According to an ML model of the study of adsorption in HSE06 (starting from r2SCAN's structures), cubic As(100) surface [Fm$\bar{3}$m] has a HSE06-calculated sulfur adsorption energy ΔE_S of 0.15 eV.

According to ML-DFT-r2SCAN, cubic Nb$_6$Ru$_7$Al$_{16}$(111) surface [Fm$\bar{3}$m] has a ΔE_H* (r2SCAN) of -1.33 eV.